| crystal | space group | case | theory | remark | result |
|---|---|---|---|---|---|
| melt-quenched amorphous Si-Ca-O-N (cation ratio Si:Ca = 63:37, N/(N+O) = 0.18) | - | - | ML-r2SCAN with HSE06's shift | a learned potential made the glass; this method failed a lab check | estimated Tauc gap energy ET 5.65 eV |
| (51-1)-oriented monoclinic Y₄FeCuGe₈ surface | Cm | - | ML-PBEsol | - | specific surface energy 1.12 J/m2 |
| P4PtAu | P4/mmm | - | ML-r2SCAN | - | Drude plasma frequency 4.35 eV |
| junction between GaAs₀.₅Sb₀.₅ and In₀.₃₁₂₅Al₀.₆₈₇₅As₀.₃₇₅Sb₀.₆₂₅, coherently strained to (001)-oriented Al₀.₆₂₅Ga₀.₃₇₅Sb | - | - | ML-HSE06 with spin–orbit coupling | this method failed a lab check | VBO (GaAs₀.₅Sb₀.₅ − In₀.₃₁₂₅Al₀.₆₈₇₅As₀.₃₇₅Sb₀.₆₂₅) 0.37 eV |
| (211)-oriented cubic Cs₂HgSbBr₆ surface | Fm-3m | - | ML-r2SCAN+rVV10 | - | specific surface energy 0.15 J/m2 |
| (310)-oriented orthorhombic TaZnAsO₆ surface | Pbcn | from the bulk band edges | ML-r2SCAN | - | E_vac − E_VBM 8.03 eV |
| Td-WTe₂ contact to 1L HfS₂ | - | - | ML-r2SCAN+rVV10 with HSE06 band edges | this method failed a lab check | electron injection barrier 0.24 eV |
| Mg4Np2AlFeO12 | Cm | - | ML-r2SCAN | - | effective mass of holes 11.5 m0 |